crystal	symmetry	functional	static permittivity
C$_{14}$H$_{15}$N$_5$O$_6$	P2$_1$	ML-r2SCAN	4.4
silver zinc zirconium oxide Ag$_2$ZnZrO$_4$	Pc	ML-HSE06	13
GaH2P3O10	P21/c	ML-r2SCAN	5.5
Rb2Sn2P3H7PdO15	P-1	ML-PBEsol+U	7
BeSiAs$_2$	P-3	ML-r2SCAN	11
Ni$_3$ZrB$_2$H$_2$S$_6$O$_4$	P3	ML-r²SCAN+U, with HSE06's ε∞	9
C$_5$H$_6$YCl$_4$N	Cc	ML-r²SCAN and r²SCAN+rVV10	4.7
holmium pentaphosphide	P2$_1$/m	ML-r²SCAN and r²SCAN+rVV10	14